Estimated by a model fitted to DFT

{"formula": "diamond cubic elemental silicon", "case": "N in an interstitial position neighboring Cr in an interstitial position", "xc": "estimated HSE", "binding energy (positive if they attract) (Fermi level at mid-gap) [eV]": 1.6}
{"formula": "c-indium sesquioxide", "case": "F in an interstitial position neighboring a Fe atom occupying an In lattice site", "xc": "ML-HSE", "binding energy (positive if they attract) (Fermi level at mid-gap) [eV]": 0.02}
{"formula": "β-Ga2O3", "sg": "C2/m", "case": "interstitial C next to interstitial Fe", "xc": "ML-estimated HSE", "remark": "shallow levels aren't counted", "transition level below conduction band (+4/+3) [eV]": 2.71}
{"formula": "θ-aluminium oxide", "sg": "C2/m", "case": "Cr_i diffusion, +2 charge state", "xc": "estimated HSE", "migration barrier [eV]": 0.78}
{"formula": "m-hafnium dioxide", "case": "O interstitial neighboring a La atom occupying a Hf lattice site", "xc": "ML-predicted HSE", "binding energy (positive if they attract) (Fermi level at mid-gap) [eV]": 0.17}
{"formula": "HfZrO4", "sg": "Pc", "case": "Na on Hf's site next to W on Hf's site, an ordered alloy", "xc": "estimated HSE", "binding energy (positive if they attract) (Na_Hf(-1) + W_Hf(+2) → Na_Hf–W_Hf(+1)) [eV]": 0.69}
{"formula": "hexagonal gallium mononitride", "case": "H in an interstitial position neighboring a La atom occupying a Ga lattice site", "xc": "ML-estimated HSE", "binding energy (positive if they attract) (La_Ga(0) + H_i(+1) → La_Ga–H_i(+1)) [eV]": 0.66}
{"formula": "3C-carborundum", "sg": "F-43m", "case": "diffusion of the O_Si-V_Si complex, neutral", "xc": "ML-r²SCAN", "migration barrier [eV]": 7.19}
{"formula": "monoclinic ZrO2", "sg": "P21/c", "case": "C on O's site next to P on Zr's site", "xc": "ML-estimated HSE", "binding energy (positive if they attract) (C_O(+4) + P_Zr(+1) → C_O–P_Zr(+5)) [eV]": 2.12}
{"formula": "α-quartz SiO2", "sg": "P3221", "case": "Na on Si's site next to S on O's site", "xc": "ML-estimated HSE", "binding energy (positive if they attract) (Na_Si(0) + S_O(+1) → Na_Si–S_O(+1)) [eV]": 6.14}
{"formula": "w-aluminium nitride", "case": "Zr atom occupying an Al lattice site neighboring a Sn atom occupying an Al lattice site", "xc": "ML-predicted HSE", "binding energy (positive if they attract) (Sn_Al(-1) + Zr_Al(-1) → Sn_Al–Zr_Al(-2)) [eV]": 1.03}
{"formula": "ZB indium monophosphide", "case": "In interstitial neighboring an Al atom occupying an In lattice site", "xc": "ML-predicted HSE", "binding energy (positive if they attract) (Al_In(0) + In_i(+3) → Al_In–In_i(+3)) [eV]": 0.26}
{"formula": "cubic scandium(III) oxide", "sg": "Ia-3", "case": "Sb atom occupying a Sc lattice site neighboring an As atom occupying an O lattice site", "xc": "ML-estimated HSE", "binding energy (positive if they attract) (As_O(+5) + Sb_Sc(+2) → As_O–Sb_Sc(+7)) [eV]": -1.94}
{"formula": "hexagonal lanthanum(III) oxide", "case": "Zr atom occupying a La lattice site neighboring a S atom occupying an O lattice site", "xc": "ML-predicted HSE", "binding energy (positive if they attract) (S_O(0) + Zr_La(+1) → S_O–Zr_La(+1)) [eV]": 0.66}
{"formula": "α-quartz germanium oxide", "case": "W atom occupying a Ge lattice site neighboring an In atom occupying a Ge lattice site", "xc": "ML-estimated HSE", "binding energy (positive if they attract) (Fermi level at the conduction band's bottom) [eV]": 0.24}